Surrogate-model predictions

ML-r2SCAN+rVV10 gives orthorhombic Pd<sub>3</sub>B(010) deposited on rhombohedral Al<sub>2</sub>O<sub>3</sub>(0001) (remark: this method failed a lab check: work of separation) a work of separation of 1.48 J/m².

ML-r2SCAN+rVV10 predicts that orthorhombic CaAg(010) deposited on cubic Li<sub>3</sub>Sb(110) (remark: this method failed a lab check: work of separation) has a work of separation of 0.96 J/m².